{"formula": "Nb3Pt on GaN(0001)", "xc": "ML-r2SCAN with HSE06 band edges", "remark": "this method failed a lab check", "electron barrier height [eV]": 0.62}
{"formula": "Zr5Ge3 on ZnS(001)", "xc": "ML-r2SCAN with HSE06 band edges", "remark": "this method failed a lab check", "electron barrier height [eV]": 0.99}
{"formula": "Ta3Sn on 3C-SiC(100)", "xc": "ML-r2SCAN with HSE06 band edges", "remark": "this method failed a lab check", "electron barrier height [eV]": 0.38}
{"formula": "Ho on GaN(000-1)", "xc": "ML-r2SCAN with HSE06 band edges", "remark": "this method failed a lab check; 4f levels left out", "electron barrier height [eV]": 0.34}
{"formula": "YGe on diamond(001)", "xc": "ML-r2SCAN with HSE06 band edges", "remark": "this method failed a lab check", "electron barrier height [eV]": 4.36}
{"formula": "WIr on β-Ga2O3(100)", "xc": "ML-r2SCAN with HSE06 band edges", "remark": "this method failed a lab check", "electron barrier height [eV]": 0.57}
{"formula": "MnSi on GaAs(110)", "xc": "ML-r2SCAN with HSE06 band edges", "remark": "this method failed a lab check", "electron barrier height [eV]": 0.53}
{"formula": "Er5Ga3 on GaN(0001)", "xc": "ML-r2SCAN with HSE06 band edges", "remark": "this method failed a lab check; 4f levels left out", "electron barrier height [eV]": 0.63}
{"formula": "Nb3Ga2 on AlGaAs2(001)", "xc": "ML-r2SCAN with HSE06 band edges", "remark": "this method failed a lab check", "electron barrier height [eV]": 0.87}
{"formula": "HfZn2 on BP(001)", "xc": "ML-r2SCAN with HSE06 band edges", "remark": "this method failed a lab check", "electron barrier height [eV]": 1.01}
{"formula": "Mg on ZnO(0001)", "xc": "ML-r2SCAN with HSE06 band edges", "remark": "this method failed a lab check", "electron barrier height [eV]": -0.18}
{"formula": "LuSi on Ge(111)", "xc": "ML-r2SCAN with HSE06 band edges", "remark": "this method failed a lab check", "electron barrier height [eV]": 0.43}
{"formula": "Ti2N on c-BN(001)", "xc": "ML-r2SCAN with HSE06 band edges", "remark": "this method failed a lab check", "electron barrier height [eV]": 3.45}
{"formula": "TiSi2 on H-terminated diamond(110)", "xc": "ML-r2SCAN with HSE06 band edges", "remark": "this method failed a lab check", "electron barrier height [eV]": 4.91}
{"formula": "HfSi2 on GaN(10-10)", "xc": "ML-r2SCAN with HSE06 band edges", "remark": "this method failed a lab check", "electron barrier height [eV]": 0.61}
{"formula": "ScRh on ZnTe(110)", "xc": "ML-r2SCAN with HSE06 band edges", "remark": "this method failed a lab check", "electron barrier height [eV]": 0.84}